# Properties predicted by machine learning for known or invented materials (not first-principles results)

Task: estimate the ML-HSE06 with spin–orbit coupling result for the junction between Si and HgxZn1−xS (x = 0.3125) grown on Ge(110) (remark: this method failed a lab check).
Answer: electron barrier from the first layer into the second -0.24 eV

Task: estimate the ML-r2SCAN result for amorphous silicon niobium oxide (Si0.83Nb0.17O2.085) (remark: a learned potential made the glass).
Answer: static dielectric constant 4.95

Q: What does ML-r2SCAN give for Rb3Be2PaO6 (space group #164)?
A: The hole mass is 2.55 m_e.

Task: estimate the ML-r²SCAN+U+rVV10 result for MnBr4 (space group #14).
Answer: shear modulus 7.7 GPa